Estimates for ideal, clean interfaces

According to ML-estimated r²SCAN+rVV10, Ni(001) on Sn-ended Zr2SnC(0001) (211 MAX structure) (remark: this method has passed no lab check, and failed one on pairs that react) has a W_sep of 3.73 J/m2.

At the ML-estimated r²SCAN+rVV10 level, Ba3Nb2O8(0001) [R-3m] covered by NdB6(111) [Pm-3m] (remark: this method failed a lab check: work of separation) shows a W_sep of 0.83 J/m2.

According to ML-estimated r²SCAN+rVV10, Ba3SnO(100) [Pm-3m] covered by SrRuO3(010) [Pnma] has a W_sep of 3.37 J/m2.

According to ML-estimated r²SCAN+rVV10, Na(100) [Im-3m] covered by NiSi2(110) [Fm-3m] has a W_sep of 1.29 J/m2.

At the ML-estimated r²SCAN+rVV10 level, Bi2GeO5(100) [Cmc2_1] covered by Ni3S2(01-12) [R32] (remark: this method failed a lab check: work of separation) shows a W_sep of 1.4 J/m2.

According to ML-estimated r²SCAN+rVV10, IrSi(101) [Pnma] covered by FeAl6(100) [Cmcm] has a W_sep of 2.87 J/m2.

At the ML-estimated r²SCAN+rVV10 level, Rh(001)/W5Si3(101) (W5Si3 type) (remark: this method has passed no lab check, and failed one on pairs that react) shows a W_sep of 5.31 J/m2.

At the ML-estimated r²SCAN+rVV10 level, TiNiSn(100) [F-43m] covered by PdAs2(100) [Pa-3] (remark: this method failed a lab check: work of separation) shows a W_sep of 2.64 J/m2.